These calculated values have been blurred a little, so none is exact

monoclinic HfO2 (P21/c), first-neighbour pair formed by Sc on the Hf sublattice and Mg substituting for Hf
functional: approximate HSE06
(0/-1) level measured from the valence band maximum: 1.03 eV